Approximate values: calculated results with some random noise added.

For HfS2 on BiTeI, the conduction band offset (top layer relative to the bottom layer) expected from approximate r2SCAN+rVV10 with HSE06 band edges is about 0.08 eV.
With the approximate DFT (r2SCAN) functional, the solute-vacancy binding energy (positive = attractive) for diffusion of Rh-site Ag via Rh vacancies in fcc rhodium (Fm-3m, cubic) works out to about 0.16 eV.
The predicted work of separation W_sep for P42/mnm MgF2(110) on Pn-3m SiC2N4(110), using approximate r2SCAN+rVV10, is about 0.3 J m-2.
Approximate DFT (r2SCAN) | the Fe(Ga)-F(i) complex in wurtzite gallium nitride (remark: Fe_Ga–F_i can rearrange into a lower defect; F_i can rearrange into a lower defect) | complex binding energy for Fe(Ga)^{0} + F(i)^{-} ⇌ (Fe(Ga)-F(i))^{-} (> 0 is attractive) | about 0.52 eV
The approximate hybrid DFT (HSE06) prediction for the bulk-to-interface segregation energy ΔE_seg (In0.25Ga0.75N bulk reference) of substitutional Mn on the Ga or In site at the In0.25Ga0.75N/GaN(0001) heterointerface (areal density 2.85 × 10¹⁴ cm⁻²) (remark: a nearly equal site gives another shift) is about 0.07 eV.
If approximate DFT (r2SCAN) is used for diffusion of Co-site Ge via Co vacancies in hcp cobalt (P63/mmc, hexagonal), the resulting Arrhenius activation energy for diffusion is 2.57 eV.
If approximate DFT (r2SCAN) is used for Sc_Al, Sc_Ga or Sc_In at the In0.5Al0.5As/In0.5Ga0.5As(001) interface (areal density 1.44 × 10¹⁴ cm⁻²), the resulting bulk-to-interface segregation energy ΔE_seg (In0.5Al0.5As bulk reference) is -0.09 eV.
For the Hf(Al)-Ti(Al) complex in wurtzite aluminum nitride (P63mc, hexagonal), we find the approximate hybrid DFT (HSE06) complex binding energy for neutral defects (> 0 is attractive) to be about 1.3 eV.
The E_rel (lowest found at r = 4.22 Å, q = 0, zero at the nearest pair) that approximate DFT (r2SCAN) assigns to the Hf(Y)-N(O) complex in cubic yttrium oxide (Ia-3, cubic) is about 0.58 eV.
If approximate r2SCAN+rVV10 with HSE06 band edges is used for I-42m Cu2HgSiTe4(001) on F-43m AlAs(100), the resulting valence band offset (film relative to the substrate) is about 0.2 eV.
The approximate DFT (r2SCAN) result for the relative energy (P site in bulk-like InP vs. main interface site) of substitutional O on the As or P site at the In0.5Al0.5As/InP(001) heterointerface (areal density 1.43 × 10¹⁴ cm⁻²) is about 0.27 eV.
Turning to the Ga(Zr)-Mg(Zr) complex in m-zirconia (remark: the host may rearrange around Ga_Zr–Mg_Zr(0)), the approximate hybrid DFT (HSE06) complex binding energy for neutral defects (> 0 is attractive) amounts to 1.03 eV.
Approximate hybrid DFT (HSE06) | the Al(Si)-P(Si) complex in zircon-type hafnium silicate (remark: Al_Si–P_Si(-2) has rearranged away from the named sites) | metastable E_c − ε(-/2-) | 2.23 eV
The entry for the Mg(Al)-H(i) complex in alpha-alumina records the approximate hybrid DFT (HSE06) metastable ε(2+/+) − E_v as 0.69 eV.
The ε(0/2-) − E_v obtained with approximate DFT (r2SCAN) for the Ge(Al)-O(N) complex in wurtzite aluminum nitride (P63mc, hexagonal) is about 4.59 eV.
